{"compound": "CaLaAlGeTe2", "space_group": "R-3m", "method": "ML-hybrid DFT (HSE06)", "estimated band-gap energy [eV]": 0.44}
{"compound": "monoclinic BaO4Zn3", "space_group": "P2_1/m, #11", "method": "ML-hybrid DFT (HSE06)", "estimated band-gap energy [eV]": 3.18}
{"compound": "monoclinic CoInS3Ta", "space_group": "P2_1/m, #11", "method": "ML-hybrid DFT (HSE06)", "estimated band-gap energy [eV]": 0.09}
{"compound": "Lu2HgSe4", "space_group": "Fd-3m", "method": "ML-hybrid DFT (HSE06)", "estimated band-gap energy [eV]": 0.70}